These calculated values have been blurred a little, so none is exact

formula; system; method; result
polar orthorhombic HfO2; vacancy-assisted Ti on Hf sites (with V_Hf) in charge state -4; approximate r2SCAN; migration barrier (along [0 0 1]) 2.46 eV
α-Al2O3; Si_Al-V_Al pair [-2]; approximate r2SCAN; migration enthalpy (within the (0 0 1) plane) 2.09 eV